Predictions of a model fitted to DFT (not simulated directly)

compound & symmetry & case & method & remark & result \\
\hline
Ag$_3$AsO$_4$ & R3, No. 146 & - & ML-r²SCAN & - & electron mass (along c) 0.39 m_e \\
ScIr$_4$Si$_3$ & P4/mmm, No. 123 & - & ML-r²SCAN & - & net moment 0.000 μB/atom \\
Sr$_5$V$_4$Ga$_6$Mo$_3$ & P422, No. 89 & - & ML-r²SCAN & - & states at Fermi level 0.531 per eV per atom \\
ScTiTaO$_5$ & P$\bar{1}$, No. 2 & - & ML-r²SCAN & - & volume 11.8 Å³/atom \\
AgRhTe2 & R-3m & - & ML-r²SCAN & - & transverse sound speed 1.47 km/s \\
glassy Te-Si-Sb (13 at.% Si and 6 at.% Sb, balance Te) & - & - & ML-r2SCAN+rVV10 & a learned potential made the glass & mean bond length 2.722 Å \\
Ca$_5$Co$_3$Si$_4$O$_{16}$ & P$\bar{1}$, No. 2 & - & ML-r2SCAN+U & - & elastic constant (C12) 78 GPa \\
Na$_2$Mg$_3$F$_8$ & C2/m, No. 12 & - & ML-r²SCAN & - & mean longitudinal polar phonon 57.1 meV \\
Cu$_9$YGe$_2$ & P$\bar{1}$, No. 2 & - & ML-r²SCAN & - & reflectance (633 nm) 65.9 % \\
MgTaO$_3$ & Pnma, No. 62 & - & ML-r²SCAN & - & reflectance (550 nm) 26.1 % \\
YCuOSe & P4/nmm & Cd on Cu's site, in the growth that favours it most & ML-r2SCAN with HSE06 band edges & further charges may be stable & formation energy with Fermi level at valence band top (charge +1) 0.49 eV \\
ordered In$_{0.5}$Ga$_{0.5}$Pd$_2$ & C2/m, No. 12 & - & ML-r²SCAN & - & Debye temperature 246 K \\